Surrogate-model predictions for possibly hypothetical materials (not first-principles results).

| crystal | functional | remark | E$_{c}$ − E$_{F}$ at the interface [eV] |
|---|---|---|---|
| MoO$_{2}$(100) (P4$_{2}$/mnm)/Ca$_{2}$ZnN$_{2}$(110) (I4/mmm) Schottky contact, fit 2 | ML-r2SCAN+rVV10 with HSE06 band edges | this method failed a lab check | 1.11 |
| Pm-3m YPt3(110) on Fm-3m CrN(100) | ML-r2SCAN+rVV10 with HSE06 band edges | this method failed a lab check | 0.49 |
| PdCu$_{3}$(100) (Pm$\bar{3}$m)/Lu$_{2}$O$_{3}$(100) (Ia$\bar{3}$) Schottky contact | ML-r2SCAN+rVV10 with HSE06 band edges | this method failed a lab check | 2.59 |
| C2/m Pt3Si(10-1) on Pa-3 SmS2(100) | ML-r2SCAN+rVV10 with HSE06 band edges | this method failed a lab check; 4f levels left out | 0.97 |
| Ir(100) (Fm$\bar{3}$m)/SrS(100) (Fm$\bar{3}$m) Schottky contact | ML-r2SCAN+rVV10 with HSE06 band edges | this method failed a lab check | 0.94 |
| NbAu$_{2}$(10$\bar{1}$0) (P6/mmm)/Na$_{4}$OI$_{2}$(001) (I4/mmm) Schottky contact | ML-r2SCAN+rVV10 with HSE06 band edges | this method failed a lab check | 0.85 |
| ZrN(100) (Fm$\bar{3}$m)/La$_{2}$O$_{3}$(01$\bar{1}$1) (P$\bar{3}$m1) Schottky contact | ML-r2SCAN+rVV10 with HSE06 band edges | this method failed a lab check | 0.91 |
| Fm-3m LaMg3(100) on P42/mnm GeO2(100) | ML-r2SCAN+rVV10 with HSE06 band edges | this method failed a lab check | -0.25 |
| Fm-3m Al(110) on Fm-3m NiO(100) | ML-r2SCAN+rVV10 with HSE06 band edges | this method failed a lab check | 2.13 |
| HfGe$_{2}$(010) (Cmcm)/HgCdTe$_{2}$(100) (P$\bar{4}$m2) [zincblende (110)] Schottky contact | ML-r2SCAN+rVV10 with HSE06 band edges | this method failed a lab check | -0.32 |
| I4/mmm In(110) on Pnma YCuS2(100), fit 2 | ML-r2SCAN+rVV10 with HSE06 band edges | this method failed a lab check | 0.75 |
| TiAl$_{3}$(001) (I4/mmm)/CdTe(110) (F$\bar{4}$3m) Schottky contact | ML-r2SCAN+rVV10 with HSE06 band edges | this method failed a lab check | 0.02 |
| P4/nmm ZrSiSe(001) on P-4m2 AlInAs2(100) [zincblende (110)], fit 4 | ML-r2SCAN+rVV10 with HSE06 band edges | this method failed a lab check | 0.82 |
| TaSi$_{2}$(10$\bar{1}$0) (P6$_{4}$22)/KLaS$_{2}$(0001) (R$\bar{3}$m) Schottky contact | ML-r2SCAN+rVV10 with HSE06 band edges | this method failed a lab check | 1.41 |
| TiB$_{2}$(0001) (P6/mmm)/SrSnO$_{3}$(001) (Pnma) Schottky contact | ML-r2SCAN+rVV10 with HSE06 band edges | this method failed a lab check | -0.16 |
| Ti$_{3}$InN(111) (Pm$\bar{3}$m)/Ba$_{3}$W$_{2}$O$_{9}$(01$\bar{1}$2) (R$\bar{3}$c) Schottky contact | ML-r2SCAN+rVV10 with HSE06 band edges | this method failed a lab check | 0.78 |
| ThTe(111) (Pm$\bar{3}$m)/Ba$_{2}$ZrO$_{4}$(001) (I4/mmm) Schottky contact | ML-r2SCAN+rVV10 with HSE06 band edges | this method failed a lab check | 0.04 |
| Zr$_{2}$InN(0001) (P6$_{3}$/mmc)/BAs(110) (F$\bar{4}$3m) Schottky contact | ML-r2SCAN+rVV10 with HSE06 band edges | this method failed a lab check | 1.14 |
| Ni$_{3}$Si(100) (Pm$\bar{3}$m)/BaSnO$_{3}$(100) (Pm$\bar{3}$m) Schottky contact, fit 3 | ML-r2SCAN+rVV10 with HSE06 band edges | this method failed a lab check | -0.28 |
| Cmcm ZrSi2(010) on Pm-3m BaZrO3(100) | ML-r2SCAN+rVV10 with HSE06 band edges | this method failed a lab check | 0.85 |
| AuZn(100) (Pm$\bar{3}$m)/GaN(110) (F$\bar{4}$3m) Schottky contact | ML-r2SCAN+rVV10 with HSE06 band edges | this method failed a lab check | 1.00 |
| Al(110) (Fm$\bar{3}$m)/HfS$_{2}$(0001) (P$\bar{3}$m1) Schottky contact | ML-r2SCAN+rVV10 with HSE06 band edges | this method failed a lab check | 0.23 |
| I4/mmm Pt2Si(100) on Fm-3m ZrO2(110) | ML-r2SCAN+rVV10 with HSE06 band edges | this method failed a lab check | 1.67 |
| AuZn(110) (Pm$\bar{3}$m)/MoS$_{2}$(0001) (P6$_{3}$/mmc) Schottky contact | ML-r2SCAN+rVV10 with HSE06 band edges | this method failed a lab check | 0.47 |
| Fe$_{3}$C(010) (Pnma)/PbI$_{2}$(0001) (P6$_{3}$mc) [4H polytype] Schottky contact | ML-r2SCAN+rVV10 with HSE06 band edges | this method failed a lab check | -0.21 |
| P63/mmc Sr(0001) on I41/a SrAu2O4(100) | ML-r2SCAN+rVV10 with HSE06 band edges | this method failed a lab check | 0.93 |
| Au(111) (Fm$\bar{3}$m)/SrMg$_{2}$N$_{2}$(10$\bar{1}$1) (P$\bar{3}$m1) Schottky contact | ML-r2SCAN+rVV10 with HSE06 band edges | this method failed a lab check | 2.22 |
| Ni$_{3}$N(0001) (P6$_{3}$22)/As$_{2}$Te$_{3}$(100) (C2/m) Schottky contact | ML-r2SCAN+rVV10 with HSE06 band edges | this method failed a lab check | 0.20 |
| Fm-3m Ca(111) on R-3m CuGaO2(01-12) | ML-r2SCAN+rVV10 with HSE06 band edges | this method failed a lab check | 0.47 |
| K(110) (Im$\bar{3}$m)/Ba$_{2}$ZrS$_{4}$(001) (I4/mmm) Schottky contact | ML-r2SCAN+rVV10 with HSE06 band edges | this method failed a lab check | -0.71 |
| Zr$_{5}$Te$_{4}$(100) (I4/m)/PbSe(100) (Fm$\bar{3}$m) Schottky contact | ML-r2SCAN+rVV10 with HSE06 band edges | this method failed a lab check | -0.38 |
| Ag(100) (Fm$\bar{3}$m)/GdTaO$_{4}$(010) (P2/c) Schottky contact | ML-r2SCAN+rVV10 with HSE06 band edges | this method failed a lab check; 4f levels left out | 0.95 |